P63/mmc Tc(0001) on Cmc21 MoP2(010) by ML-r2SCAN+rVV10 → interfacial contact potential -0.10 eV
La3ScO6 in R-3 by ML-r2SCAN shifted to the HSE06 gap → ν$_d$ 38.7